Rough figures, taken from calculations and perturbed at random

Within approximate HSE06, a nearest-neighbor pair of an O interstitial and a H_i interstitial in monoclinic ZrO2 is found to have a binding energy associated with H_i(+1) + O_i(+1) → H_i–O_i(+2) of -0.57 eV. Within approximate HSE06, an interstitial Ni atom paired with N occupying one Si site at nearest-neighbour distance in diamond cubic Si (Fd-3m) (remark: the host may rearrange around N_Si–Ni_i(0)) is found to have a binding energy (attraction positive) for N_Si(0) + Ni_i(0) → N_Si–Ni_i(0) of 0.83 eV. Within approximate HSE06, beryllium on the gallium site next to indium at a gallium site in monoclinic Ga2O3 is found to have a binding energy of the complex formed via Be_Ga(0) + In_Ga(0) → Be_Ga–In_Ga(0) of 0.19 eV. A F atom at an interstitial site beside a B_Si substitution in 4H-SiC (P63mc) was studied in approximate HSE06 (remark: B_Si–F_i can rearrange into a lower defect), where its pair binding energy at total charge -2 equals -0.91 eV. One Ta atom in place of a host Hf atom with Si at a site normally held by Hf as its nearest neighbour in monoclinic HfO2 was studied in approximate HSE06, where its energy lowering upon pairing, Si_Hf(+1) + Ta_Hf(+1) → Si_Hf–Ta_Hf(+2) equals 0.23 eV. Within approximate r2SCAN, mobile interstitial P [-1] in ZrSiO4 (I41/amd) (zircon-type) is found to have a long-range migration barrier (along [0 0 1]) of 0.49 eV. The Sb_Ge-V_Ge pair in rutile GeO2 was studied in approximate HSE06 (remark: the host may rearrange around Sb_Ge–v_Ge(+1); v_Ge(0) can rearrange into a lower defect; the host may rearrange around v_Ge(0); v_Ge can rearrange into a lower defect), where its association energy for Sb_Ge(+1) + v_Ge(0) → Sb_Ge–v_Ge(+1) equals 0.45 eV. Within approximate HSE06, the N_O substitutional defect in the first coordination shell of Ge at a site normally held by La in hexagonal La2O3 (remark: Ge_La–N_O(+5) may not be converged; N_O(+4) may not be converged) is found to have a complex binding energy for total charge +5 of 0.63 eV. Within approximate HSE06, Ga on Al's site next to Mg on Al's site in α-Al2O3 is found to have a neutral complex dissociation energy of 0.14 eV. Within approximate HSE06, the nearest-neighbour pair of Si occupying one Y site and the H interstitial in cubic Y2O3 (Ia-3) (remark: Si_Y–H_i(-2) has rearranged away from the named sites) is found to have a transition level above valence band (0/-2) of 4.48 eV. Within approximate HSE06, lanthanum substituting for strontium beside lanthanum on the strontium site in tetragonal SrTiO3 (remark: sensitive to the host's soft mode; the perfect host can distort, which the reference lacks) is found to have a binding energy (positive if they attract) (Fermi level at mid-gap) of -0.25 eV. Ge on the Si sublattice paired with a vacancy left by a missing N atom at nearest-neighbour distance in beta-Si3N4 (P63/m) was studied in approximate HSE06, where its -2/-3 charge-state transition energy above the VBM equals 5.12 eV. A vacancy of N next to interstitial H in h-BN (P63/mmc) was studied in approximate HSE06, where its binding energy (positive if they attract) (Fermi level at the valence band's top) equals 0.01 eV. Within approximate HSE06, the B-on-Si substitution adjacent to substitutional B on the Si site in hafnon, HfSiO4 (remark: the host may rearrange around B_Si–B_Si(+1); a lower state of B_Si–B_Si(+1) may be missing) is found to have a thermodynamic +1/-2 level above the valence band of 1.64 eV. Interstitial H in α-quartz SiO2 was studied in approximate HSE06, where its +1/-1 level, VBM-referenced equals 5.17 eV. Within approximate r2SCAN, magnesium migration by the vacancy mechanism in GaN (P63mc) (wurtzite, on Ga's site, paired with a vacancy of Ga, charge -4) (remark: The guest and the vacancy have formal charges of one sign, so they may repel, and be kept together only by the definition) is found to have a migration barrier (within the (0 0 1) plane) of 2.08 eV.